These calculated values have been blurred a little, so none is exact

ZnTe (F-43m, No. 216), Co hopping between interstitial positions, zinc-blende, 1+ charge state, unpaired electrons: 2
functional: approximate DFT-HSE06
remark: The search reached its limit of time before it had tried every likely hop, so a lower path is likelier than usual
barrier to long-range migration in three dimensions: 0.82 eV

GeO2 (P3_121, No. 152), He hopping between interstitial positions, α-quartz, neutral charge state
functional: approximate DFT-r2SCAN
E_m along [0 0 1]: 0.42 eV

Si (Fd-3m, No. 227), W hopping between interstitial positions, diamond-cubic, 1+ charge state, unpaired electrons: 1
functional: approximate DFT-r2SCAN
remark: If the spin changes on the way, to 3 unpaired electrons, the barrier in r2SCAN could be as low as 2.05 eV; If the spin changes on the way, to 3 unpaired electrons, the barrier in HSE06 could be as low as 1.92 eV
barrier to long-range migration in three dimensions: 2.36 eV

BN (P6_3/mmc, No. 194), C hopping between interstitial positions, hexagonal, 2- charge state
functional: approximate DFT-r2SCAN
energy barrier for migration within the (0 0 1) plane: 0.95 eV

La2O3 (P-3m1, No. 164), diffusion of the Al_La-V_La complex, hexagonal, 3- charge state
functional: approximate DFT-r2SCAN
remark: The lowest form's or the saddle's largest moves, in the smaller cell and then in HSE06, add up to over 0.8 Å, so HSE06's value is less sure
energy barrier for migration within the (0 0 1) plane: 1.87 eV

Si3N4 (P6_3/m, No. 176), Au hopping between interstitial positions, β-phase, 1+ charge state
functional: approximate DFT-HSE06
E_m along [0 0 1]: 0.09 eV

Rh (Fm-3m), Pt migration by the vacancy mechanism, fcc, on Rh's site, paired with a vacancy of Rh
functional: approximate DFT-r2SCAN
barrier to long-range migration in three dimensions: 2.24 eV

WS2 (P63/mmc), Hf migration by the interstitial mechanism, bulk 2H, charge 0
functional: approximate DFT-HSE06
remark: In r2SCAN a form with the displaced host atom further from the guest, or the host further rearranged, lies up to 0.2 eV below the lowest compact form; If the spin changes on the way, to 2 unpaired electrons, the barrier in r2SCAN could be as low as 0.64 eV; If the spin changes on the way, to 2 unpaired electrons, the barrier in HSE06 could be as low as 0.69 eV
energy barrier for migration within the (0 0 1) plane: 0.97 eV

AlN (P6_3mc, No. 186), Ag hopping between interstitial positions, wurtzite, 1+ charge state
functional: approximate DFT-r2SCAN
energy barrier for migration within the (0 0 1) plane: 0.9 eV

CoSi2 (Fm-3m, No. 225), diffusion of the Zn_Co-V_Co complex, fluorite-type
functional: approximate DFT-r2SCAN
barrier to long-range migration in three dimensions: 2.82 eV

GaAs (F-43m, No. 216), Ti hopping between interstitial positions, zinc-blende, 2+ charge state, unpaired electrons: 2
functional: approximate DFT-r2SCAN
barrier to long-range migration in three dimensions: 1.02 eV

ZnSe (F-43m, No. 216), Zr hopping between interstitial positions, zinc-blende, 1+ charge state, unpaired electrons: 3
functional: approximate DFT-HSE06
remark: The search reached its limit of time before it had tried every likely hop, so a lower path is likelier than usual; If the spin changes on the way, to 1 unpaired electrons, the barrier in r2SCAN could be as low as 0.78 eV
barrier to long-range migration in three dimensions: 1.36 eV

ordered Hf0.5Zr0.5O2 (Pc, No. 7), Pt hopping between interstitial positions, ordered ferroelectric, neutral charge state
functional: approximate DFT-HSE06
E_m along [1 0 0]: 0.88 eV

ZnO (P6_3mc, No. 186), K hopping between interstitial positions, wurtzite, 1+ charge state
functional: approximate DFT-r2SCAN
energy barrier for migration within the (0 0 1) plane: 0.04 eV

YOF (R-3m), Sn migration by the vacancy mechanism, rhombohedral, on Y's site, paired with a vacancy of Y, charge -2
functional: approximate DFT-HSE06
energy barrier for migration within the (0 0 1) plane: 3.07 eV